{"compound": "amorphous As25S62Si13", "method": "ML-r2SCAN with HSE06's shift", "remark": "a learned potential made the glass; this method failed a lab check", "predicted Tauc gap [eV]": 2.34}
{"compound": "Ba3TeS2", "space_group": "P-3m1", "system": "temperature: 300", "method": "ML-r2SCAN+rVV10", "mean lattice thermal conductivity with one isotope of each element at 300 K by the Boltzmann equation in r2SCAN [W/(m K)]": 3.4}
{"compound": "Cs5TlHBr7Cl", "space_group": "Cc", "method": "ML-HSE06", "predicted band gap [eV]": 1.71}
{"compound": "K2NaAgSe2", "space_group": "Ibam", "method": "ML-r2SCAN+rVV10", "formation energy [eV/atom]": -1.06}
{"compound": "Ba4Mg2O7", "space_group": "P21", "method": "ML-r2SCAN+rVV10", "shear modulus [GPa]": 34.5}
{"compound": "a-Nb0.72H0.2C0.08 (density 2.053 g/cm³)", "method": "ML-r2SCAN", "remark": "a learned potential made the glass", "static dielectric constant": 16.6}
{"compound": "Pr6Ti2O6S7", "space_group": "P2_1/m", "system": "Ti_S defect", "method": "ML-HSE06", "remark": "further charges may be stable; 4f levels left out", "transition level above valence band (0/-1) [eV]": 2.10}
{"compound": "a-Si0.84W0.09In0.07Ox", "method": "ML-r2SCAN+rVV10", "remark": "a learned potential made the glass", "density [g/cm³]": 2.89}